Learned estimates of DFT results (not calculations).

| Formula | Space group | Method | Estimated energy band gap [eV] |
|---|---|---|---|
| C14H13N5O2S | P-1, #2 | ML-hybrid DFT (HSE06) | 3.28 |